Machine-learning estimates, not calculations

BaNiO3(11-20) grown on RbCl(100)
functional: ML-r2SCAN+rVV10
work of separation: 0.65 J/m²

PtSn(10-11) grown on LaSe(100)
functional: ML-r2SCAN+rVV10
work of separation: 2.06 J/m²

YGe(001) grown on WSe2(0001)
functional: ML-r2SCAN+rVV10
remark: this method failed a lab check: work of separation
work of separation: 0.65 J/m²

P63/m Ti3Se4(10-10) on P63mc CdBr2(0001) [4H polytype]
functional: ML-r2SCAN+rVV10
remark: this method failed a lab check: work of separation
work of separation: 0.55 J/m²

RbTmS2(0001) grown on Zn3Mo2O9(001)
functional: ML-r2SCAN+rVV10
work of separation: 0.5 J/m²

SmRh(111) grown on TiPtGe(100)
functional: ML-r2SCAN+rVV10
remark: this method failed a lab check: work of separation
work of separation: 3.34 J/m²

ThSe(100) grown on V3B4(112)
functional: ML-r2SCAN+rVV10
work of separation: 2.38 J/m²

HfRu(100) grown on Ru7B3(10-10)
functional: ML-r2SCAN+rVV10
work of separation: 5.31 J/m²